Learned estimates of DFT results for known or invented materials (not first-principles results):

formula, symmetry, method, result
rhombohedral Ti3RuSe6, "R-3, #148", ML-r2SCAN, cohesion energy 4.67 eV per atom
tetragonal Sn3Ni2Ti, "P4/mmm, #123", ML-r2SCAN, electronic density of states at the Fermi level N(E_F) 0.534 per eV per atom